Estimates for ideal, clean interfaces

Q: What does ML-r2SCAN+rVV10 give for Pd(111) on TiSi2(001) (C54 structure) (remark: this method has passed no lab check, and failed one on pairs that react)?
A: The work of separation (WoS) is 4.27 J/m^2.

Task: estimate the ML-r2SCAN+rVV10 result for the ZrIr₃(100)/NdS₂(100) interface (remark: this method failed a lab check: work of separation).
Answer: work of interfacial separation 2.94 J/m^2

Task: estimate the ML-r2SCAN+rVV10 result for the LuMg(111)/ZrSi(010) interface.
Answer: work of interfacial separation 2.21 J/m^2

Q: What does ML-r2SCAN+rVV10 give for the WB₂(0001)/Te₂O₅(100) interface (remark: this method failed a lab check: work of separation)?
A: The work of interfacial separation is 4.02 J/m^2.